Estimated by a model fitted to DFT

{"compound": "cuprite (Cu2O)", "system": "Mg_Cu-Be_i complex", "method": "surrogate HSE06", "binding energy for all-neutral constituents [eV]": 0.27}
{"compound": "Hf0.5Zr0.5O2 in hafnia's polar orthorhombic form, with Hf and Zr in alternate (001) planes", "system": "K on Zr's site next to Y on Hf's site", "method": "estimated HSE06", "binding energy (positive if they attract) (K_Zr(+1) + Y_Hf(-1) → K_Zr–Y_Hf(0)) [eV]": 0.28}
{"compound": "molybdenite (MoS2)", "space_group": "P63/mmc", "system": "Cu at an interstitial site paired with C occupying one S site at nearest-neighbour distance", "method": "ML-estimated HSE06", "energy lowering upon pairing, C_S(-1) + Cu_i(0) → C_S–Cu_i(-1) [eV]": 1.96}
{"compound": "quartz (SiO2)", "space_group": "P3221", "system": "O vacancy in the first coordination shell of substitutional Sn on the Si site", "method": "surrogate HSE06", "reaction energy gain for Sn_Si(0) + v_O(+2) → Sn_Si–v_O(+2) [eV]": 1.24}
{"compound": "cubic Y2O3", "space_group": "Ia-3", "system": "complex of Al on the Y site and Mo at an Y site", "method": "estimated HSE06", "equilibrium binding energy at mid-gap [eV]": 0.39}
{"compound": "wurtzite GaN", "system": "nearest-neighbour configuration of the Cl_i defect and a single Mn atom replacing Ga", "method": "ML-HSE06", "binding energy (positive if they attract) (Mn_Ga(-1) + Cl_i(+1) → Mn_Ga–Cl_i(0)) [eV]": 1.33}
{"compound": "cubic diamond (C)", "system": "C atom at an interstitial site next to a Fe_i interstitial", "method": "estimated HSE06", "fixed-charge binding energy for C_i(0) + Fe_i(0) → C_i–Fe_i(0) [eV]": 4.52}
{"compound": "4H-SiC", "system": "single Ge atom replacing Si paired with a single Au atom replacing Si at nearest-neighbour distance", "method": "estimated HSE06", "binding energy (positive if they attract) (Au_Si(+1) + Ge_Si(0) → Au_Si–Ge_Si(+1)) [eV]": -0.07}